Estimates, from a fitted model

Columns: ML-estimated volume per atom V₀ [Å³]; ML-estimated Debye temperature θ_D [K]
MnPr$_2$Rb$_6$GeSe$_9$: 32 170
Sn$_4$Gd$_2$Sr$_2$O$_{13}$: 13.2 470
SnRb$_4$Cl$_6$: 33 150
AuCo$_3$PO$_7$: 11.7 370
PtTe$_8$Se$_4$Cl$_{12}$: 29 150
NaLi$_2$Ge$_{17}$: 21 310
CrSi2Pd [Pbam]: 13.2 450
NaGdCl4: 25 210
AgIn$_{0.96}$Ga$_{0.04}$Te$_2$: 33 160
K$_2$Na$_2$As$_2$H$_6$O$_3$F$_{10}$: 12.8 270
Tb3Sb13Co4: 23 280
PdZn$_2$: 14.9 290
O$_8$Sb$_2$ZnZr [P2/c, No. 13]: 11.6 500
CeNaK$_2$H$_6$N$_4$: 13.0 330
Cd2AsBr2: 28 160
K$_3$GaO$_6$H$_6$: 11.9 340
AgNaLaSbO$_5$: 14.1 360
Er$_2$Si$_3$Ru: 18.2 360
V$_3$SiC: 11.7 600
GdAsSe$_4$ [I4$_1$/acd, No. 142]: 26 200
Li$_6$HO$_4$N$_2$Cl$_3$: 13.4 340
Ga$_{11}$K$_3$: 23 270
NdCaNaGe$_3$O$_9$: 13.7 420
CHf4Ho2N6 [P21/c]: 12.5 480